# Neural-network predictions for known or invented materials (not simulated directly)

With ML-r2SCAN, we obtain for orthorhombic BaCaAl2 (Pmc21) an ωp of 1.87 eV.